Estimated by a model fitted to DFT

With surrogate DFT-HSE06, we obtain for the complex formed by Mg incorporated on the Zr sublattice and W incorporated on the Zr sublattice in monoclinic ZrO₂ a binding energy (positive if they attract) (between neutral defects) of 4.79 eV.

With surrogate DFT-HSE06, we obtain for Se on N's site next to Si on N's site in wurtzite GaN in P63mc a binding energy (positive if they attract) (Se_N(+1) + Si_N(+1) → Se_N–Si_N(+2)) of 0 eV.